Machine-learning estimates for known or invented materials (not first-principles results).

According to ML-r²SCAN+rVV10, C10H6Cd2O10 [No. 15] has a CBM effective mass of 5.8 m₀.
At the ML-r²SCAN level, amorphous SiO2/HfO2 with an oxide layer of 50% Ac and 50% Gd, at 10.9×10¹⁴ cations/cm² (remark: a learned potential made the glass; this method failed a lab check; the HfO2 is largely crystalline) shows a ΔVt of -0.547 V.
At the ML-r²SCAN level, MnCl2·2H2O [C2/m] (remark: without LO-TO splitting) shows a highest phonon wavenumber at q = 0 (without LO–TO splitting) of 3638 cm^-1.
According to ML-HSE06, Li2ZnSiTeSe3 [Pmn21] has an estimated band gap E_g of 2.75 eV.
At the ML-HSE06 level, selenium-site fluorine in Nb2Pd3Se8 [No. 55] (remark: further charges may be stable) shows a (0/+1) thermodynamic transition level above the valence band edge of 0.65 eV.
At the ML-r²SCAN level, MoPdTi2 [No. 123] shows an estimated band gap E_g of 0.00 eV.
According to ML-HSE06 + SOC, In0.1875Ga0.8125As0.4375Sb0.5625/InP0.5625Sb0.4375 on GaSb(001) (remark: this method failed a lab check) has a valence band offset E_v(In0.1875Ga0.8125As0.4375Sb0.5625) − E_v(InP0.5625Sb0.4375) of 0.23 eV.
According to ML-r²SCAN, the (0001) surface of Ca6Sc5Sb5 [R-3m] has a surface energy of 0.49 J m-2.